Estimated by a model fitted to DFT

P-6m2 MoP(0001) on Pm-3m Ni3Si(111) by ML-predicted r2SCAN+rVV10 → separation work 4.84 J m-2
AlGaN2(010) [wurtzite (10-10)]/IrF3(10-11) by ML-predicted r2SCAN+rVV10 → separation work 1.81 J m-2